# Machine-learning estimates (not first-principles results)

We ran ML-r²SCAN shifted to the HSE06 gap+SOC on silver cadmium iodide (Ag2CdI4) in Pmn2_1 and found that its static refractive index n(0) is 2.13. We ran ML-r²SCAN+rVV10 and r²SCAN on Al2Ga2GeTe6 in Cm and found that its maximum energy harvesting figure of merit is 0.31 GPa.